Compound & Space group & Theory & Remark & Predicted minimum direct band gap [eV] \\
\hline
AlSn2Ge2TaO12 & Cmm2 & ML-HSE06 & - & 3.89 \\
Rb4BiScBr10O30 & C2 & ML-r2SCAN & - & 3.65 \\
TiYTmBaO6 & F-43m & ML-r2SCAN & 4f levels left out & 3.17 \\
Tl3Sc2SbS6 & C2/m & ML-HSE06 & - & 1.63 \\
CsMgBi & C2221 & ML-r²SCANh & - & 1.25 \\
Co3La2Sr6LiO16 & Cm & ML-r²SCAN+U & - & 0.65 \\
Cu6GeMoS8 & F-43m & ML-HSE06 & - & 1.35 \\
V2AcBiO8 & P-3m1 & ML-r2SCAN & - & 3.46 \\
BeCuCsS2 & R3 & ML-HSE06 & - & 3.38 \\
Pd4ZrHf2Sb4 & I-42m & ML-r²SCANh & - & 1.50 \\
ScYSr6O9 & P-3m1 & ML-HSE06 & - & 5.04 \\
Ra2SO5 & Pnma & ML-PBEsol & - & 4.06 \\
HTi2Br6 & C2/m & ML-HSE06 & - & 1.72 \\
Co2SiO5 & C2/c & ML-r2SCAN & - & 0.78 \\
UZrO4 & Cmmm & ML-r²SCAN+rVV10 & - & 0.77 \\
SrCdS2 & Cmc21 & ML-r2SCAN & - & 2.20 \\
NaLi2VBr8 & P-1 & ML-HSE06 & - & 1.10 \\
CdCa17Sr9O27 & R3m & ML-optB86b-vdW & - & 3.27 \\
CrY2SbO7 & Imma & ML-HSE06 & - & 3.80 \\
Rb6SI4 & R-3c & ML-HSE06 & - & 3.11 \\
AgNbTaLiH4O8 & P-1 & ML-HSE06 & - & 4.36 \\
MnCO5 & P1 & ML-r²SCAN+U & - & 1.36 \\
UK2S4 & I4/mmm & ML-r²SCAN+rVV10 & - & 0.64 \\
InBiTe3 & P2_1/m & ML-r²SCAN+rVV10 & - & 0.63 \\